ML-HSE06 gives Al6Ba4O12S [C2/m] a birefringence of 0.013.
ML-HSE06 gives MgZnCoF6 [Fmm2] a birefringence of 0.019.
ML-PBE0, of the electrons alone, at long wavelengths gives Dy4In2S6O3 [C2] a birefringence of 0.084.
ML-HSE06 predicts that Br7Ca2Cs3 [I4/mmm] has a birefringence of 0.005.
ML-r2SCANh, of the electrons alone, at long wavelengths predicts that O11Pb4Sn3Sr [P21] has a birefringence of 0.039.
ML-HSE06 gives Ba2MgO8V2 [P21/c] a birefringence of 0.026.
ML-r2SCAN+U and HSE06 predicts that GeNa2O8S2 [P21/c] has a birefringence of 0.032.
ML-HSE06 gives Mg2STe [I-42d] a birefringence of 0.010.
ML-r2SCAN+U and HSE06 gives BMg2O5V [Pbam] a birefringence of 0.118.
ML-r2SCAN, of the electrons alone, at long wavelengths predicts that Pb3Sn2Te6 [P1] has a birefringence of 0.460.
ML-r2SCAN predicts that H4K3Rb [F-43m] has a birefringence of 0.000.
ML-r2SCAN predicts that Al2Ag6Sn3H18F6 [P42/mnm] has a birefringence of 0.050.
ML-r2SCANh, of the electrons alone, at long wavelengths gives EuMnO6Ta [P2/m] a birefringence of 0.183.
ML-HSE06 predicts that Ca2GaO6V [C2/m] has a birefringence of 0.021.
ML-HSE06, of the electrons alone, at long wavelengths predicts that Ag2FeSiO4 [Pc] has a birefringence of 0.029.
ML-r2SCAN predicts that O7PtSc2Sr2 [P21] has a birefringence of 0.070.